According to ML-r2SCAN+rVV10 shifted to the HSE06 gap, C32H30Se2 (P-1, no. 2) has a maximum theoretical PV efficiency for a 0.5-micrometer-thick absorber (direct absorption only) of 1.6 %.

According to ML-r2SCAN shifted to the HSE06 gap, Ba3Cd3Sb6TeO18 (Cm, no. 8) has a maximum theoretical PV efficiency for a 0.5-micrometer-thick absorber (direct absorption only) of 2.0 %.